formula, symmetry, method, remark, result
LiGdSiO4, Pnma, ML-r2SCAN shifted to the HSE06 gap, -, refractive index for 589 nm light polarised parallel to the c-axis 1.74
AgUNdCsS5, C2/c, ML-r²SCAN, 4f levels left out, predicted electronic band gap E_g with SOC included 0.89 eV